# Approximate values from a learned model for materials that may not exist

Crystal	Space group	Functional	Result
Nd8Cr2Te7O7	P4/mnc, #128	ML-HSE06	high-frequency dielectric constant ε_∞ 7.22
Sm2NiGeO6	P21/c	ML-HSE06	high-frequency dielectric constant ε_∞ 4.27
C4H2N5O6Rb	Pc	ML-r2SCAN	ε_elec from r2SCAN 2.78
BiSb7O19	P-6c2, #188	ML-r2SCANh	high-frequency dielectric constant ε_∞ 4.03
Al2VF5 (aluminum vanadium fluoride)	Cmcm, #63	ML-r2SCAN+U and HSE06	high-frequency dielectric constant ε_∞ 2.61
FeAl2VO6 (iron aluminum vanadium oxide)	R3, #146	ML-HSE06	high-frequency dielectric constant ε_∞ 4.36
TlIn2F9 (thallium indium fluoride)	C2/m, #12	ML-HSE06	high-frequency dielectric constant ε_∞ 2.26
Ba2GeSe5	Cm	ML-HSE06	high-frequency dielectric constant ε_∞ 6.01
Ba3GeO5	R3m, #160	ML-r2SCAN	ε_elec from r2SCAN 3.51
RbZn(HSeO3)2Br	P2/c	ML-HSE06	high-frequency dielectric constant ε_∞ 2.82
Gd3ReO8 (gadolinium rhenium oxide)	P2_1/c, #14	ML-HSE06	high-frequency dielectric constant ε_∞ 4.71
MgV2O6	Amm2	ML-r2SCAN	high-frequency dielectric constant ε_∞ 3.40
Cd2Si2AsSb3	C2, #5	ML-r2SCAN	ε_elec from r2SCAN 14.6
LaZnGa2GeS7	P2_1/c, #14	ML-r2SCAN	ε_elec from r2SCAN 5.90
Cr6Cd10Se29S8	P1, #1	ML-r2SCAN	ε_elec from r2SCAN 8.7
BiTa7S19 (bismuth tantalum sulfide)	P6_322, #182	ML-r2SCAN	high-frequency dielectric constant ε_∞ 10.6
Li7B16P8HN32	P1, #1	ML-r2SCAN	ε_elec from r2SCAN 4.10
Y7Hf3Sc9O30 (yttrium hafnium scandium oxide)	P-3, #147	ML-r2SCANh	high-frequency dielectric constant ε_∞ 4.12
BiNiSc2O6 (bismuth nickel scandium oxide)	R3, #146	ML-HSE06	high-frequency dielectric constant ε_∞ 5.49
CdGa2GeN4	Pmn2_1, #31	ML-r2SCAN	ε_elec from r2SCAN 5.81
GeAsS	P-1, #2	ML-HSE06, on the structure from r2SCAN+rVV10	HSE06 electronic dielectric constant 8.1
Al11Sb4AsP6	P-1, #2	ML-HSE06	high-frequency dielectric constant ε_∞ 8.5
Dy3H27C19O21F4	P-4, #81	ML-HSE06	high-frequency dielectric constant ε_∞ 2.47
Sr3Fe2O6 (strontium iron oxide)	P2_1, #4	ML-HSE06	high-frequency dielectric constant ε_∞ 3.86